This document contains no calculations or measurements, only machine-learned estimates of what each named method would give. Some random noise has been added.

The surrogate HSE06 prediction for the association energy (energy released on pairing, with all species neutral) of Ge (Fd-3m) containing C occupying one Ge site and one Al atom in an interstitial position as nearest neighbours is 1.3 eV.
The surrogate r2SCAN functional places the interfacial segregation energy for an interstitial Fe atom sitting between the PdGa film and the Si(111) surface (remark: an idealized interface) at -1.34 eV.
The surrogate r2SCAN+rVV10 result for the impurity-modified work of separation of Co(0001)/Sr-ended SrHfO3(101) (orthorhombic perovskite structure) with F impurities at 3.0e14 cm⁻² between film and substrate (remark: this method failed a lab check: a work of adhesion's change between two substrates) is 1.50 J/m².
In surrogate r2SCAN, the relaxed film-substrate work of separation associated with a film of TiN(001) on sinoite-type Si2N2O(110) with 2.4 O atoms per square nanometre at the interface (remark: not checked against measurements) is about 1.0 J/m².
Within surrogate HSE06, the neutral-pair binding energy (positive when the pair is more stable than its separate neutral parts) for the 1NN complex of substitutional Sc on the Si site with the C_i defect in Si (Fd-3m) comes to about 2.81 eV.
The value we adopt for the surrogate r2SCAN interface segregation energy (lowest-energy interface site minus semiconductor bulk site) of Al at a site normally held by Si where LaSn3 meets SiGe(110) (remark: an idealized interface) is -1.0 eV.
Surrogate r2SCAN puts the interface segregation energy (referenced to the dopant inside the semiconductor, negative if the best interface site attracts it) for Au2Ga on Ge(001) with a single W interstitial at the interface (remark: an idealized interface) at -2.6 eV.
Density functional theory with surrogate HSE06 puts the neutral binding energy (referenced to the two isolated neutral defects, positive if pairing is favoured) for the Be_Si substitutional defect as a nearest neighbour of Ni at a site normally held by Ge in SiGe, ordered as zinc blende (the real alloy is random) at 0.3 eV.
For reference, the surrogate HSE06 defect-defect binding energy for substitutional Te on the O site as a nearest neighbour of the Sr-on-In substitution in bixbyite In2O3 (remark: all defects neutral) is 1.3 eV.
The pair binding energy obtained with surrogate HSE06 for C on the O sublattice and C at a site normally held by O side by side in CeO2 (remark: all defects neutral) is 3.61 eV.
Density functional theory with surrogate HSE06 puts the attachment energy (one extra neutral interstitial joining a neutral cluster, positive if bound) for one Ru atom in an interstitial position attached to a dopant-vacancy complex of composition AsV in germanium at 4.0 eV.
Modelling B-type pentoxide-type Nb2O5(110) covered first with H impurities at 6.8e14 cm⁻² and then with Os(0001) (remark: not checked against measurements) with surrogate r2SCAN, one finds that the work of separation after relaxation is 1.0 J/m².
The predicted bulk-to-interface transfer energy (dopant energy at the best interface site minus that in the semiconductor) for Ga on the Ge sublattice at the FeGe (FeSi type)/Ge(001) interface (remark: an idealized interface), using surrogate r2SCAN, is -0.63 eV.
With the surrogate HSE06 functional, the interstitial trapping energy for a monovacancy with three Se substituted in its first shell in silicon after capturing Pd at an interstitial site (remark: all defects neutral) works out to about 1.7 eV.
With surrogate r2SCAN, the bulk-to-interface segregation energy for a single Sn atom replacing Si where Au (fcc) meets Si(111) (remark: an idealized interface) is -0.7 eV.
